These calculated values have been blurred a little, so none is exact

According to approximate HSE06, a defect pair of indium incorporated on the hafnium sublattice and scandium incorporated on the hafnium sublattice in m-hafnia has a trap level Et − Ev (−1/−2) of 1.2 eV.